Machine-learning estimates, not calculations

compound; space group; system; method; remark; result
wurtzite GaN; -; first-neighbour pair formed by substitutional I on the N site and O substituting for N; ML-HSE06; shallow levels aren't counted; location of ε(+3/+1) above the valence band edge 2.44 eV
molybdenite (MoS2); P63/mmc; Cl in place of one S atom next to substitutional Y on the Mo sublattice; estimated HSE06; -; binding energy of the pair in charge state -1 1.42 eV